{"compound": "orthorhombic ZrIrAl", "space_group": "Pnma, No. 62", "method": "ML-DFT (r2SCAN)", "Re εr at 633 nm wavelength": 1.9}
{"compound": "tetragonal Mg2Nb3GaRh18Au11", "space_group": "P4/mmm, No. 123", "method": "ML-DFT (r2SCAN)", "Re εr at 633 nm wavelength": -4.6}
{"compound": "Sr2Pt4Al3Sn", "space_group": "P-4m2", "method": "ML-DFT (r2SCAN)", "Re εr at 633 nm wavelength": -11.6}
{"compound": "Ta4Zr3Pt", "space_group": "Pmmm", "method": "ML-DFT (r2SCAN)", "Re εr at 633 nm wavelength": -7.9}
{"compound": "hexagonal WMnP2", "space_group": "P63/mmc, No. 194", "method": "ML-DFT (r2SCAN)", "Re εr at 633 nm wavelength": 8.5}
{"compound": "tetragonal Dy2Rh2Al", "space_group": "P42/mnm, No. 136", "method": "ML-DFT (r2SCAN)", "Re εr at 633 nm wavelength": -1.1}
{"compound": "cubic Au4Sb3", "space_group": "I-43d, No. 220", "method": "ML-r2SCAN+rVV10", "Re εr at 633 nm wavelength": -18.7}
{"compound": "ScZnGaGe", "space_group": "Pmmm", "method": "ML-DFT (r2SCAN)", "Re εr at 633 nm wavelength": -10.3}
{"compound": "Ti4Mn15Ga5Co6", "space_group": "P4/mmm", "method": "ML-DFT (r2SCAN)", "Re εr at 633 nm wavelength": 2.7}
{"compound": "CaSnSb2", "space_group": "I4/mcm", "method": "ML-r2SCAN+rVV10", "Re εr at 633 nm wavelength": 15.4}
{"compound": "orthorhombic AuCeIn2", "space_group": "Immm, No. 71", "method": "ML-DFT (r2SCAN)", "Re εr at 633 nm wavelength": -2.2}
{"compound": "La5Sc6", "space_group": "Cmmm", "method": "ML-DFT (r2SCAN)", "Re εr at 633 nm wavelength": -9.3}